Predictions of a model fitted to DFT (not simulated directly).

crystal, space group, case, method, remark, result
GeMoO4, P-1, "(101) surface, from the bulk band edges", ML-HSE06 hybrid DFT, -, ionization potential 6.31 eV
ErCuS2, Pnma, "Si on S's site, in the growth that favours it most", ML-r2SCAN with HSE06 band edges, further charges may be stable, defect formation enthalpy with the Fermi energy at midgap 4.13 eV
TiPdGe, "P-62m, #189", "neutral titanium vacancy defect, Ti-rich regime", ML-r2SCAN meta-GGA, -, formation energy E_f 2.36 eV
AuRhB(211) slab, "Pmma, #51", -, ML-r2SCAN+rVV10, -, surface energy σ 1.74 J/m^2